Estimates, from a fitted model

# ML-estimated Debye temperature [K]; ML-estimated formation enthalpy [eV/at.]; ML-estimated volume per atom [Å³]
Bi4 La3 Pd3 | 187 -0.98 26
Ag1 Dy1 Ga1 | 274 -0.54 21
NaCuN2 | 340 0.12 13.9
Ga1 Pd2 Zr1 | 199 -0.78 16.2
Re0.89Os0.11 | 414 -0.09 14.6
Bi2Se2.22S0.78 | 182 -0.30 28
Eu0.06Dy0.94CuAs2 | 247 -0.89 18.6
Mo5P2.13B0.87 | 492 -0.48 13.3
Ce1 Pd2 Sm3 Sn2 | 208 -0.89 25
Al16 Pd3 Ta4 | 394 -0.43 16.0
Si2 Te6 Ti3 | 209 -0.66 25
Hg3Sb1.99Te0.01 | 108 0.03 28
NaNi4S | 366 -0.32 13.4
NbCo | 382 -0.18 14.1
YCu2B2S2O4 | 351 -2.02 13.9
Cs2Fe3P12O18 | 386 -2.05 15.3
trigonal Bi2 Ca3 La1 (P-3m1) | 206 -0.92 34
Al1 Mg3 Pd2 | 342 -0.61 17.3
N1 P1 | 528 -0.02 13.0
La1 O12 P3 Sr3 | 462 -3.32 13.4
B1.24Mo0.76 | 795 -0.50 9.2
Ga0.98AsPd0.02 | 336 -0.40 23
Lu1 Ru1 Si1 | 285 -0.87 17.0
Pd1 Zn13 | 317 -0.16 14.8